Predictions of a model fitted to DFT for materials that may not exist (not first-principles results).

* In(001) contact to ZrS2 monolayer: ML-r2SCAN+rVV10 with HSE06 band edges (remark: this method failed a lab check) electron barrier 0.3 eV
* SiGe (Ge fraction 0.3125)/SiSn (Sn fraction 0.8125), (001) orientation, at the in-plane lattice constant of Si0.34375Ge0.65625: ML-HSE06 with spin–orbit coupling (remark: this method failed a lab check) hole barrier from the first layer into the second -0.8 eV
* Cd(0001) on HfC(001) (rock salt structure): ML-r2SCAN+rVV10 (remark: this method failed a lab check) work of separation 1.3 J/m²
* Rh2Ca3 [R-3, rhombohedral]: ML-r2SCAN resistivity at 300 K 41 μΩ cm
* bilayer Mn2CrTe2: ML-r2SCAN+rVV10 (remark: this method failed a lab check) work of separation 0.37 J/m²
* SnK2NaTe3 [P2_1/c, monoclinic]: ML-r2SCAN+rVV10 mean lattice thermal conductivity with one isotope of each element at 300 K by the Boltzmann equation in r2SCAN 0.4 W/(m K)
* SnGe2S5 [P-3, trigonal]: ML-r2SCANh energy of formation -0.4 eV per atom
* Lu2Si2O7 [Fd-3m, cubic]: ML-HSE06 energy of formation -3.2 eV per atom